Compound	Symmetry	Case	Functional	Remark	Result
In3Ni on amorphous SiO2	-	-	ML-DFT (r2SCAN)	a learned potential made the glass	unrelaxed work of separation 0.04 J/m²
molybdenum dioxide (MoO₂)	No. 194	oxygen-on-molybdenum antisite defect	ML-hybrid DFT (HSE06)	further charges may be stable	transition level above valence band (0/-1) 1.05 eV
amorphous Fe79P18W3	-	-	ML-DFT (r2SCAN)	a learned potential made the glass	density 7.66 g/cm³
CaPd2In2	P21/m	-	ML-DFT (r2SCAN)	-	estimated band gap 0.00 eV